README: all listed values are machine-learned estimates of what the stated method would give and should not be cited as calculations or measurements. Some random noise has been added.

For the work of separation (relaxed, with the impurity staying on whichever surface gives the lower energy) for Mo(110) in contact with Sc₂O₃(110) across an interface containing 2.9 atoms of F per square nanometre (remark: this method failed a lab check: a work of adhesion's change between two substrates), the ML-predicted r²SCAN+rVV10 value is 1.64 J m-2.
If you need the relaxed separation work for La(111) on Ti₂N(101) with F impurities at 2.6e14 cm⁻² between them (remark: not checked against measurements), ML-predicted r2SCAN gives about 1.6 J m-2.
Method: ML-predicted r2SCAN; property: interface segregation energy; structure: N occupying one Si site at the interface between Ta₂AlC and Si(001) (remark: an idealized interface); value: -2.5 eV.
Question: For the CuZn(110)/baddeleyite-structured HfO₂(111) junction incorporating Cl at a coverage of 1/4 ML (remark: this method failed a lab check: a work of adhesion's change between two substrates), what is the work of separation after relaxation in ML-predicted r²SCAN+rVV10? Answer: about 0.65 J m-2.
Result for a film of Zn(0001) on NbB(111) with Zr impurities at 6.1e14 cm⁻² at the interface (remark: not checked against measurements), ML-predicted r2SCAN level, separation energy per unit area (after relaxation, impurity kept on the side that minimizes the energy): about 2.8 J m-2.
The ML-predicted HSE06 functional places the pair binding energy (neutral pair from neutral constituents, positive = bound) for a substitutional Ge impurity at the In site next to interstitial C in zinc-blende indium monophosphide (F-43m, No. 216) at 1.1 eV.
The binding energy (positive if they attract) (between neutral defects) for a Zrᵢ-O_N pair in wurtzite GaN (#186), according to ML-predicted HSE06, is 0.5 eV.
Modelling the Nb_i-Mn_i associate in cubic C (Fd-3m) with ML-predicted HSE06, one finds that the binding energy of the complex for neutral pair from neutral constituents (positive means attraction) is 5.1 eV.
In ML-predicted HSE06, the E_bind (neutral pair from neutral constituents, > 0 is attractive) associated with the Hf_i–Cu_i center in diamond cubic elemental silicon (Fd-3m, No. 227) is about 0.8 eV.
Entry for corundum-structured Al₂O₃(112̄0) coated with Ni(111), with B at 0.43 monolayer coverage at the boundary (remark: this method failed a lab check: a work of adhesion's change between two substrates): ML-predicted r²SCAN+rVV10 work of separation = 1.9 J m-2.
In the ML-predicted HSE06 description of substitutional oxygen on the arsenic site adjacent to substitutional hydrogen on the arsenic site in cubic BAs, the binding energy (positive if they attract) (between neutral defects) is 2.2 eV.
